Surrogate-model predictions

* Ir (111) coating on Nb$_{2}$O$_{5}$ (111) (B-type pentoxide type): ML-r2SCAN+rVV10 (remark: this method failed a lab check: a work of adhesion's change between two substrates) work of separation (WoS) 1.36 J/m²
* cubic VH$_{2}$ (110)/monoclinic Ga$_{2}$O$_{3}$ (100) interface: ML-r2SCAN+rVV10 (remark: this method failed a lab check: work of separation) work of interfacial separation 1.43 J/m²
* D0a TaNi$_{3}$ (010)/hexagonal CaAgP (10$\bar{1}$0) interface: ML-r2SCAN+rVV10 (remark: this method failed a lab check: work of separation) work of interfacial separation 3.31 J/m²
* hexagonal Tc (10$\bar{1}$0)/cubic LaZn (110) interface: ML-r2SCAN+rVV10 work of interfacial separation 3.29 J/m²